Output of a DFT surrogate

ML-r2SCAN meta-GGA gives ScRh3Pt2 (Cmmm) a bulk modulus B<sub>0</sub> of 228 GPa.
ML-HSE06 hybrid DFT predicts that monoclinic AuSbOS(30-4) surface (P2<sub>1</sub>, #4) (from the bulk band edges) has an ionization potential (IP) of 6.00 eV.
ML-r2SCAN meta-GGA gives MoNiGe (Pnma) a bulk modulus B<sub>0</sub> of 218 GPa.
ML-r2SCAN with HSE06 band edges predicts that Nb<sub>5</sub>Si<sub>3</sub> on AlSb(001) (remark: this method failed a lab check) has an n-type barrier height of 1.00 eV.
ML-r2SCAN with hybrid band edges gives an amorphous Nd<sub>0.7</sub>Ti<sub>0.3</sub>O<sub>1.65</sub>/4H-SiC stack (remark: a learned potential made the glass; this method failed a lab check; 4f levels left out) a CBO (Nd<sub>0.7</sub>Ti<sub>0.3</sub>O<sub>1.65</sub> minus 4H-SiC) of 0.07 eV.
ML-r2SCAN+rVV10 predicts that In2GeTeP3Au3S3 (P1) has an average linear thermal expansion coefficient at 300 K of 7.6 ppm/K.
ML-r2SCAN+rVV10 with HSE06 band edges predicts that Ag(111) on a BaO(110) (rock salt structure) substrate has an n-type barrier height of 1.29 eV.
ML-r2SCAN+rVV10 predicts that H12C12Br3N8Cl (P21/c) has an electron effective mass m* of 5.8 m_0.
ML-r2SCAN meta-GGA gives crystalline Ta<sub>3</sub>Lu on amorphous ZrO<sub>2</sub>, with 4.5 interfacial O atoms per nm² (remark: a learned potential made the glass) an unrelaxed W<sub>sep</sub> of 3.91 J m⁻².
ML-r2SCAN meta-GGA gives monoclinic cobalt diantimonide(001) surface (P2<sub>1</sub>/c, #14) a vacuum work function of 4.63 eV.
ML-r2SCAN+rVV10 predicts that a-Ge<sub>0.81</sub>Ti<sub>0.15</sub>Nb<sub>0.04</sub>O<sub>2.02</sub> (remark: a learned potential made the glass) has a Young modulus of 46.5 GPa.
an ML model of a dielectric-dependent hybrid + spin-orbit coupling gives the interface of NaTaO<sub>3</sub> with PbZrO<sub>3</sub>, (001) orientation, at the in-plane lattice constant of CaGeO<sub>3</sub> (remark: this method failed a lab check) a valence band offset of NaTaO<sub>3</sub> with respect to PbZrO<sub>3</sub> of -1.40 eV.
ML-r2SCAN meta-GGA predicts that the (001) surface of Ba2RuO2Se2 (C2/m) (from the bulk band edges) has an ionization potential (IP) of 3.44 eV.
ML-r2SCAN meta-GGA gives tetragonal strontium orthogermanate (P4<sub>2</sub>/ncm, #138) an electron effective mass m* of 0.43 m_0.
ML-r2SCAN meta-GGA gives monoclinic Sb<sub>3</sub>Te<sub>4</sub>Br (P2/c, #13) an effective mass (holes) of 0.320 m_0.
ML-r2SCAN meta-GGA gives cubic Mg<sub>4</sub>CuAl<sub>3</sub>O<sub>12</sub> (Im-3m, #229) an effective mass (holes) of 2.62 m_0.
ML-r2SCAN meta-GGA gives LaC<sub>2</sub> on diamond(111) an interfacial energy of 3.04 J m⁻².
ML-r2SCAN+rVV10 predicts that rhombohedral Al<sub>3</sub>In<sub>9</sub>Sb<sub>6</sub>As<sub>2</sub>N<sub>4</sub> (R3, #146) has a predicted electronic band gap of 0.00 eV.
ML-r2SCAN meta-GGA gives Zr<sub>0.62</sub>Ti<sub>0.38</sub> metallic glass (remark: a learned potential made the glass) an E<sub>form</sub> of 0.15 eV per atom.
ML-r2SCANh predicts that triclinic K<sub>2</sub>ZnO<sub>2</sub> (P-1, #2) has a high-frequency dielectric constant of 2.83.
ML-r2SCAN meta-GGA predicts that orthorhombic CsBC<sub>2</sub>O<sub>6</sub> (Pccn, #56) has an E<sub>f</sub> of -1.86 eV per atom.
ML-r2SCAN meta-GGA predicts that trigonal CaTh<sub>3</sub>P<sub>3</sub> (P321, #150) has an average linear thermal expansion coefficient at 300 K of 8.8 ppm/K.
ML-r2SCAN meta-GGA gives hexagonal TiZrCuSi<sub>4</sub>(0001) surface (P6<sub>3</sub>/mmc, #194) a specific surface energy of 1.76 J m⁻².
an ML model of the study of adsorption in HSE06+D4 (starting from r2SCAN's structures) predicts that monoclinic ScHf<sub>2</sub>Ti<sub>6</sub>N<sub>11</sub>(100) surface (C2/m, #12) has a N adsorption energy (HSE06+D4) of 0.92 eV.